Estimates from a network trained on simulations for materials that may not exist (not simulated directly).

* non-crystalline Hf–Si–Ta–Zr–O (16.3 at.% Hf, 9.8 at.% Si, 4.6 at.% Ta, 2 at.% Zr and 67.4 at.% O): ML-r2SCAN with HSE06's shift (remark: a learned potential made the glass; this method failed a lab check) predicted optical band gap E_g from the Tauc plot 5.23 eV